# Values estimated by a neural network for known or invented materials (not first-principles results)

We ran ML-r2SCAN and PBEsol+U on Fe₂Ag₂Ba₃O₅S₂ (I4/mmm) and found that its clamped-ion dielectric permittivity ε(∞) is 7.1.
We ran ML-r²SCAN on Au₂CdSiS₄ (P1) and found that its ε_elec from r2SCAN is 6.1.
When Ca₂Ge₂Si₄O₁₁(OH)₄·2H₂O (C2) is calculated with ML-HSE, the clamped-ion dielectric permittivity ε(∞) is 2.6.
We ran ML-r2SCAN and r2SCAN+rVV10 on CdTbKTe₃ (Cmcm) and found that its clamped-ion dielectric permittivity ε(∞) is 6.5.
We ran ML-HSE on Ba₃SiS₂₆ (P2₁) and found that its clamped-ion dielectric permittivity ε(∞) is 4.5.
When Cr₃Ga₂O₁₂ (R-3) is calculated with ML-HSE, the clamped-ion dielectric permittivity ε(∞) is 3.4.
When Ba4ZrO6 (R-3c) is calculated with ML-HSE, the clamped-ion dielectric permittivity ε(∞) is 3.9.
We ran ML-r2SCAN and r2SCAN+rVV10 on ordered NaErTe₀.₅S₁.₅ (R-3m) and found that its clamped-ion dielectric permittivity ε(∞) is 5.4.
We ran ML-HSE on Al₄YN₅ (Cmc2₁) and found that its clamped-ion dielectric permittivity ε(∞) is 4.7.
When Ti₃Ba₂KF₁₅ (Pma2) is calculated with ML-HSE06, on the structure from r2SCAN+U, the clamped-ion dielectric permittivity ε(∞) is 2.3.
When ZnGeSiO₅ (Pcca) is calculated with ML-HSE, the clamped-ion dielectric permittivity ε(∞) is 3.0.
When Cs4Te2Se3S (Pm) is calculated with ML-r²SCAN, the ε_elec from r2SCAN is 5.4.